Machine-learning estimates, not calculations

We ran estimated HSE06 on an extra, interstitial N atom beside an In_Ga substitution in zinc-blende GaAs and found that its Fermi-level-dependent binding energy at the valence band's top is 0.1 eV. We ran ML-HSE06 on a H atom at an interstitial site beside a Fe atom at an interstitial site in 4H-SiC and found that its Fermi-level-dependent binding energy at the conduction band's bottom is 0.48 eV. When the nearest-neighbour pair of a single N atom replacing O and the Se_O substitutional defect in rock-salt MgO is calculated with ML-predicted HSE06, the stabilization energy of the pair in N_O(-1) + Se_O(0) → N_O–Se_O(-1) is 0.03 eV. We ran estimated HSE06 on C replacing an As atom paired with a Cu interstitial in cubic BAs (space group F-43m) and found that its complex binding energy for total charge 0 is 1.04 eV. When Re on Ga's site next to Sn on Ga's site in wurtzite GaN is calculated with ML-HSE06, the Fermi-level-dependent binding energy at the valence band's top is -1.46 eV. When Be on Si's site next to interstitial C in diamond cubic Si (space group Fd-3m) is calculated with ML-predicted HSE06, the binding energy of the 0 complex is 2.46 eV. We ran surrogate HSE06 on a nearest-neighbor pair of a C atom at an interstitial site and Mg substituting for Al in θ-Al2O3 (space group C2/m) and found that its pair binding energy at total charge +2 is 2.18 eV. We ran surrogate HSE06 on a complex of interstitial C and an extra Cl atom between lattice sites at nearest-neighbour separation in cubic BN and found that its binding energy (positive if they attract) (C_i(0) + Cl_i(-1) → C_i–Cl_i(-1)) is 3.2 eV. When interstitial carbon next to a sodium atom at an interstitial site in β-Si3N4 is calculated with estimated HSE06, the binding energy, neutral complex from neutral partners is 3.24 eV. When a nearest-neighbor pair of Na replacing a Be atom and Ga on the Be site in wurtzite BeO (space group P63mc) is calculated with ML-HSE06, the binding energy for Ga_Be(-3) + Na_Be(-1) → Ga_Be–Na_Be(-4) is -1.48 eV. We ran ML-estimated HSE06 on substitutional carbon on the nitrogen sublattice next to a nickel atom at an interstitial site in wurtzite AlN and found that its binding energy (positive if they attract) (Fermi level at the valence band's top) is -0.57 eV. We ran ML-predicted HSE06 on a nearest-neighbor pair of niobium on the zinc site and boron substituting for zinc in wurtzite ZnO and found that its energy gain upon B_Zn(+1) + Nb_Zn(+2) → B_Zn–Nb_Zn(+3) is -0.52 eV. When the C_O-Zr_Sn pair in rutile SnO2 (space group P42/mnm) is calculated with ML-predicted HSE06, the fixed-charge binding energy for C_O(+2) + Zr_Sn(0) → C_O–Zr_Sn(+2) is 0.13 eV. We ran surrogate HSE06 on a defect pair of the fluorine interstitial and the vanadium interstitial in InGaZnO4 (space group P2/m, #10) (ordered alloy structure) and found that its binding energy (positive if they attract) (F_i(-1) + vanadium_i(+2) → F_i–vanadium_i(+1)) is 1.18 eV. When O at a site normally held by Ge with the F interstitial as its nearest neighbour in germanium is calculated with ML-HSE06, the binding energy (positive if they attract) (Fermi level at the conduction band's bottom) is 0.96 eV. We ran ML-estimated HSE06 on Be at a site normally held by Hf directly beside a single Ta atom replacing Hf in monoclinic HfO2 and found that its binding energy of the complex formed via Be_Hf(+1) + Ta_Hf(+1) → Be_Hf–Ta_Hf(+2) is 0.11 eV. We ran estimated HSE06 on a nearest-neighbor pair of a rhenium atom occupying a gallium site and boron replacing a gallium atom in zinc-blende GaP (space group F-43m) and found that its binding energy (positive if they attract) (B_Ga(0) + Re_Ga(+1) → B_Ga–Re_Ga(+1)) is 0.06 eV. When a nearest-neighbor pair of a Fe_i interstitial and a Na_Zr substitution in monoclinic ZrO2 is calculated with ML-predicted HSE06, the energy released by the reaction Na_Zr(-3) + Fe_i(+2) → Na_Zr–Fe_i(-1) is 2.12 eV. When Mg on Si's site next to P on O's site in zircon-type HfSiO4 is calculated with ML-predicted HSE06, the binding energy (positive if they attract) (between neutral defects) is 4.46 eV. When substitutional Sn on the In site paired with Li at an interstitial site at nearest-neighbour distance in bixbyite In2O3 is calculated with ML-estimated HSE06, the binding energy (positive if they attract) (Sn_In(+1) + Li_i(+1) → Sn_In–Li_i(+2)) is -0.35 eV. When an extra O atom between lattice sites and one Mn atom in an interstitial position on neighbouring sites in cubic diamond (C) is calculated with ML-estimated HSE06, the fixed-charge binding energy for Mn_i(+1) + O_i(0) → Mn_i–O_i(+1) is 2.25 eV. When N on O's site next to interstitial Si in alpha-quartz SiO2 (space group P3221) is calculated with ML-estimated HSE06, the binding energy (positive if they attract) (N_O(-1) + Si_i(0) → N_O–Si_i(-1)) is 1.17 eV. We ran surrogate HSE06 on a F atom occupying an O site paired with Si replacing an O atom in Hf0.5Zr0.5O2 in hafnia's polar orthorhombic form, with Hf and Zr in alternate (001) planes and found that its binding energy with the Fermi level at the conduction band's bottom is 0.51 eV. When a single Be atom replacing Ti and substitutional Nb on the Ti site on neighbouring sites in anatase (TiO2) is calculated with ML-predicted HSE06, the binding energy (positive if they attract) (Be_Ti(+1) + Nb_Ti(+1) → Be_Ti–Nb_Ti(+2)) is 0.14 eV. We ran ML-estimated HSE06 on a complex of the F-on-S substitution and an interstitial Co atom at nearest-neighbour separation in zinc-blende ZnS and found that its binding energy of the complex formed via F_S(-1) + Co_i(0) → F_S–Co_i(-1) is 1.23 eV. We ran ML-predicted HSE06 on As on the S sublattice immediately neighbouring Na at an interstitial site in 2H-MoS2 and found that its neutral-state association energy is 1.62 eV.